Estimates for ideal, clean interfaces

GdAlO3(001)/BiGaO3(001)
functional: ML-predicted r2SCAN+rVV10
work of interfacial separation: 1.73 J/m2

Hf2S(0001)/Hf5Si3(0001)
functional: ML-predicted r2SCAN+rVV10
work of interfacial separation: 3.64 J/m2

P63/mmc Tl(10-10) on P21/m TaS3(10-2)
functional: ML-predicted r2SCAN+rVV10
work of interfacial separation: 0.4 J/m2

Zr2Si(101)/AlTi4N3(0001)
functional: ML-predicted r2SCAN+rVV10
work of interfacial separation: 3.72 J/m2

Pm-3m NiAl(110) on Fd-3m Fe3O4(110)
functional: ML-predicted r2SCAN+rVV10
work of interfacial separation: 2.54 J/m2

film of Fe(110) on SnO(001) (litharge structure)
functional: ML-predicted r2SCAN+rVV10
remark: this method failed a lab check: a work of adhesion's change between two substrates
work of separation (WoS): 1.81 J/m2

film of Be(0001) on BaO-terminated BaTiO3(001) (cubic perovskite structure)
functional: ML-predicted r2SCAN+rVV10
remark: this method failed a lab check: a work of adhesion's change between two substrates
work of separation (WoS): 0.82 J/m2

Mn2Au(110)/Pd2Si(11-21)
functional: ML-predicted r2SCAN+rVV10
work of interfacial separation: 2.7 J/m2

ZrSi(010)/cubic C(100)
functional: ML-predicted r2SCAN+rVV10
remark: this method failed a lab check: work of separation
work of interfacial separation: 4.92 J/m2

ZrRu(100)/Nb2AlC(10-10)
functional: ML-predicted r2SCAN+rVV10
work of interfacial separation: 3.07 J/m2

Ni2B(110)/La2O2S(0001)
functional: ML-predicted r2SCAN+rVV10
remark: this method failed a lab check: work of separation
work of interfacial separation: 1.99 J/m2

Fm-3m ScSb(100) on Fm-3m Au(111)
functional: ML-predicted r2SCAN+rVV10
work of interfacial separation: 1.6 J/m2

Pd7Se2(100)/Si2N2O(100)
functional: ML-predicted r2SCAN+rVV10
remark: this method failed a lab check: work of separation
work of interfacial separation: 2.23 J/m2

YGe(001)/TbAs(100)
functional: ML-predicted r2SCAN+rVV10
work of interfacial separation: 1.27 J/m2

R-3c PrAlO3(01-12) on Fd-3m Ca2Ta2O7(100)
functional: ML-predicted r2SCAN+rVV10
work of interfacial separation: 2.19 J/m2

YSb(100)/Te(10-10)
functional: ML-predicted r2SCAN+rVV10
remark: this method failed a lab check: work of separation
work of interfacial separation: 0.57 J/m2

Ta3B2(100)/Mo(100)
functional: ML-predicted r2SCAN+rVV10
work of interfacial separation: 6.47 J/m2

Cu2CdSnTe4(001)/CaHI(001)
functional: ML-predicted r2SCAN+rVV10
work of interfacial separation: 0.16 J/m2

TiTe2(0001)/ZnGeN2(100)
functional: ML-predicted r2SCAN+rVV10
remark: this method failed a lab check: work of separation
work of interfacial separation: 0.58 J/m2

LaCd(110)/MoN(10-11)
functional: ML-predicted r2SCAN+rVV10
work of interfacial separation: 2.67 J/m2

CuAl2(211)/tetragonal YSi2(103)
functional: ML-predicted r2SCAN+rVV10
work of interfacial separation: 1.89 J/m2

Ni3Sn4(20-1)/MgB2(0001)
functional: ML-predicted r2SCAN+rVV10
work of interfacial separation: 3.04 J/m2

Re(0001)/LaGa2(10-11)
functional: ML-predicted r2SCAN+rVV10
work of interfacial separation: 3.08 J/m2

BaMoO3(100)/Mo3Si(110)
functional: ML-predicted r2SCAN+rVV10
work of interfacial separation: 3.51 J/m2

P21/c TaON(11-1) on P63/mmc MnTe(10-10)
functional: ML-predicted r2SCAN+rVV10
work of interfacial separation: 0.45 J/m2

NbP(001)/Au(111)
functional: ML-predicted r2SCAN+rVV10
work of interfacial separation: 3.58 J/m2

TbTe(100)/KCuO2(010)
functional: ML-predicted r2SCAN+rVV10
remark: this method failed a lab check: work of separation
work of interfacial separation: 1.15 J/m2

HfTe5(010)/Sn(101)
functional: ML-predicted r2SCAN+rVV10
work of interfacial separation: 0.35 J/m2

PtCoO2(0001)/monoclinic Ga2O3(100)
functional: ML-predicted r2SCAN+rVV10
remark: this method failed a lab check: work of separation
work of interfacial separation: 2.61 J/m2

Ti3O(0001)/AlSb(100)
functional: ML-predicted r2SCAN+rVV10
remark: this method failed a lab check: work of separation
work of interfacial separation: 2.8 J/m2

Ru7B3(0001)/LaGa2(0001)
functional: ML-predicted r2SCAN+rVV10
work of interfacial separation: 3.92 J/m2

Fe(110)/NdPt2(100)
functional: ML-predicted r2SCAN+rVV10
work of interfacial separation: 3.54 J/m2